# Properties predicted by machine learning for real and hypothetical materials (not simulated directly)

| Formula | Symmetry | System | Functional | Remark | Result |
|---|---|---|---|---|---|
| rubidium dimolybdate | Ama2 | - | ML-HSE06 | - | predicted energy gap 5.03 eV |
| Ca3WN4 | Pmn21 | nickel dopant on a tungsten site (Ni_{W}) | ML-r²SCAN with HSE06 band edges | further charges may be stable | ε(0/−) − E_v 1.62 eV |
| Sc7Mn6In3Si6Sn3 | R3m | - | ML-r²SCAN | - | mean linear CTE at 300 K 13.2 10⁻⁶/K |
| La3Bi13O24 | P-42m | T = 300 K | ML-r²SCAN | - | k_L (no isotope scattering) 1.13 W/(m K) |
| P41212 Ti5Si4 (101) contact on R-3m Cs2O (0001) | - | - | ML-r²SCAN+rVV10 with HSE06 band edges | this method failed a lab check | electron injection barrier 1.67 eV |
| C2/m HgCdO2 (010)/Fd-3m C (110) | - | - | ML-r²SCAN+rVV10 | this method failed a lab check | work per unit area to separate the interface into two free surfaces 2.00 J/m^2 |
| MoCrAs3 | C2/m | - | ML-r²SCAN | - | heat of formation -0.21 eV per atom |
| Nd3AsSe3 | P213 | - | ML-HSE06 | 4f levels left out | predicted energy gap 1.51 eV |
| Tm2TiN3 | Immm | (001) surface | ML-r²SCAN | - | work function Φ 1.87 eV |
| Be4SSe3 | R3m | - | ML-r²SCAN+rVV10 | - | B_0 85 GPa |
| Y6SnS4(170) | Cmcm | - | ML-r²SCAN | - | work function Φ 3.08 eV |
| LiZr3In4 | I4/mmm | - | ML-r²SCAN+rVV10 | - | predicted energy gap 0.00 eV |
| AgCa2GaSe4 | Cm | - | ML-r²SCAN+rVV10 | - | mean κ_lat at 300 K with no phonon–isotope scattering (r2SCAN phonon BTE) 0.80 W/(m K) |
| H18PbC23N6O11 | P-1 | - | ML-r²SCAN+rVV10 | - | mean κ_lat at 300 K with no phonon–isotope scattering (r2SCAN phonon BTE) 1.20 W/(m K) |
| Ba2InNbO6 | Fm-3m | S on Nb's site | ML-r²SCAN with HSE06 band edges | further charges may be stable | ε(0/−) − E_v 3.37 eV |
| TiSiH2O2F2 | P-1 | - | ML-r²SCAN+rVV10 | without LO-TO splitting | maximum zone-center phonon frequency (no LO-TO splitting) 2825 1/cm |
| Sr3Gd4O9 | R3 | - | ML-HSE06 | - | predicted energy gap 4.80 eV |
| KBaGaNb2O8 | Cc | - | ML-r²SCAN | - | m_e* 1.71 m0 |
| LaSm4Si2HSe3O8 | P63mc | (10-10) surface | ML-r²SCAN | - | surface energy 0.91 J/m^2 |
| RuSc6Al | Fm-3m | - | ML-r²SCAN | - | heat of formation -0.26 eV per atom |
| Pd14YRu | P4/mmm | - | ML-r²SCAN | - | plasma frequency 3.91 eV |
| Pm-3m RuAl (100) contact on Aea2 Si2CN4 (100) | - | - | ML-r²SCAN+rVV10 with HSE06 band edges | this method failed a lab check | electron injection barrier 3.19 eV |
| NbB2 on InAlAs2(001) | - | - | ML-r²SCAN | - | interface energy 1.38 J/m^2 |
| Ti4Al3Fe7Cu22 | P-3m1 | - | ML-r²SCAN | - | mean linear CTE at 300 K 13.1 10⁻⁶/K |
| Fm-3m ScSe (100) contact on P42/mnm TiO2 (100) | - | - | ML-r²SCAN+rVV10 with HSE06 band edges | this method failed a lab check | electron injection barrier 0.45 eV |
| La4O7 | P-1 | - | ML-r²SCAN+rVV10 | - | mean κ_lat at 300 K with no phonon–isotope scattering (r2SCAN phonon BTE) 3.16 W/(m K) |
| Pd2TiSe4 | C2/m | - | ML-r²SCAN | - | plasma frequency 2.83 eV |
| Y10TiFe3N6 | P-3m1 | - | ML-r²SCAN | - | modulus of rigidity (G) 55 GPa |
| La4RuAg3 | P4/mmm | - | ML-r²SCAN | - | B_0 58 GPa |
| In2VB5(130) | Cmcm | - | ML-r²SCAN | - | work function Φ 4.32 eV |
| Cmcm Ca3VN3 (100) deposited on I4/mmm K2HgO2 (001) | - | - | ML-r²SCAN+rVV10 with HSE06 band edges | - | hole barrier from Ca3VN3 into K2HgO2 2.43 eV |
| Hf2Co24Ni9As3 | P1 | - | ML-r²SCAN | - | heat of formation -0.06 eV per atom |